{"compound": "Sr3GaN3 (010) surface", "space_group": "Cmcm", "method": "ML-r²SCAN", "VBM depth below vacuum [eV]": 2.77}
{"compound": "Y15NiB15H28S4N2", "space_group": "P-4", "method": "ML-r2SCAN+rVV10", "formation energy from the elements [eV atom⁻¹]": -0.86}
{"compound": "Ba2SnAs2 (010) surface", "space_group": "P21/c", "system": "from the bulk band edges", "method": "ML-HSE", "VBM depth below vacuum [eV]": 3.10}
{"compound": "PdPo7S16", "space_group": "C2", "method": "ML-r²SCAN", "G [GPa]": 14.9}
{"compound": "55.4SnO2·23.6In2O3·11.5Ga2O3·9.5HfO2 glass", "method": "ML-r2SCAN+rVV10", "remark": "a learned potential made the glass", "volumetric mass density [g/cc]": 6.74}
{"compound": "HfSnF6", "space_group": "P2/c", "method": "ML-r2SCAN+rVV10", "hole effective mass [m_e]": 2.07}
{"compound": "film of a-Mg0.5Tm0.5O1.71N0.19 on 4H-SiC", "method": "ML-r2SCAN with hybrid band edges", "remark": "a learned potential made the glass; this method failed a lab check; 4f levels left out", "electron injection barrier [eV]": 0.23}
{"compound": "InxGa1−xN (x = 0.0625)/InxAl1−xN (x = 0.3125) heterostructure on GaN(10−10)", "method": "ML-HSE06 with spin–orbit coupling", "remark": "this method failed a lab check", "VBO (In0.0625Ga0.9375N relative to In0.3125Al0.6875N) [eV]": 0.11}
{"compound": "LaEr3S6", "space_group": "P21/m", "system": "La_i", "method": "ML-r2SCAN+rVV10 with HSE06 band edges", "remark": "further charges may be stable; 4f levels left out", "transition level ε(+/0) measured from the VBM [eV]": 1.79}
{"compound": "CH5MgO4P", "space_group": "I4/mmm", "method": "ML-r2SCAN+rVV10 and HSE06", "ε_∞": 2.30}
{"compound": "fcc Ac(111) contact on rhombohedral NaLuS2(0001), lattice match 2", "method": "ML-r2SCAN+rVV10 with HSE06 band edges", "remark": "this method failed a lab check", "E_c − E_F at the interface [eV]": 0.38}
{"compound": "Zn2Ga2O5", "space_group": "I4/mmm", "method": "ML-r²SCAN", "ε_s": 18.5}